Surrogate-model predictions

With ML-estimated HSE06, we obtain for Ca at the Ga position neighboring Nb at the Ga position in gallium mononitride (remark: shallow levels aren't counted) an E(+/0) - E$_{VBM}$ of 2.61 eV.
Calculations on S at the Ge position neighboring Ni at an interstitial site in zinc-blende Si$_{0.5}$Ge$_{0.5}$ (chemically ordered alloy) with ML-estimated HSE06 (remark: shallow levels aren't counted) yield an E(2+/+) - E$_{VBM}$ of 0.43 eV.
With ML-r2SCAN, we obtain for interstitial As diffusion in aluminium nitride (charge state +1) a migration barrier of 1.33 eV.
Calculations on interstitial Mn diffusion in tin(II) oxide (P4/nmm) (tetragonal, charge state +3) with ML-estimated HSE06 yield a migration barrier of 0.67 eV.
Calculations on Ba on Hf's site next to Ge on Si's site in HfSiO4 (I41/amd) with ML-estimated HSE06 yield an E$_b$ (Ba$_\text{Hf}^{2-}$ + Ge$_\text{Si}^{-}$ -> (Ba$_\text{Hf}$–Ge$_\text{Si}$)$^{3-}$, positive if bound) of -0.47 eV.
Calculations on interstitial Cu next to interstitial Cu in anatase TiO2 (I41/amd) with estimated HSE06 yield an E$_b$ (Cu$_\text{i}^{+}$ + Cu$_\text{i}^{2+}$ -> (Cu$_\text{i}$–Cu$_\text{i}$)$^{3+}$, positive if bound) of 0.05 eV.
Calculations on interstitial B diffusion in tungsten(IV) selenide (P6$_3$/mmc) (bulk 2H, charge state +1) with ML-r2SCAN yield a migration barrier of 1.11 eV.
With ML-HSE06, we obtain for S at the O position neighboring Be at an interstitial site in alpha-quartz germanium(IV) oxide (P3$_1$21) an E$_b$ (neutral defects, positive if bound) of 0.46 eV.
Calculations on F at the O position neighboring Cl at an interstitial site in α-aluminum(III) oxide (R$\bar{3}$c) with ML-HSE06 yield an E$_b$ (Fermi level in the middle of the gap, positive if bound) of 0.76 eV.
Calculations on As at the In position neighboring N at the O position in cubic diindium trioxide with ML-estimated HSE06 (remark: shallow levels aren't counted) yield an E(5+/4+) - E$_{VBM}$ of 0.56 eV.
With ML-predicted HSE06, we obtain for C on O's site next to interstitial Be in monoclinic HfO2 (P21/c) an E$_b$ (C$_\text{O}^{0}$ + Be$_\text{i}^{2+}$ -> (C$_\text{O}$–Be$_\text{i}$)$^{2+}$, positive if bound) of 1.3 eV.
With ML-estimated HSE06, we obtain for F at an interstitial site neighboring K at an interstitial site in rhombohedral lanthanum aluminium oxide (R$\bar{3}$c) (remark: shallow levels aren't counted) an E$_{CBM}$ - E(2+/+) of 5.04 eV.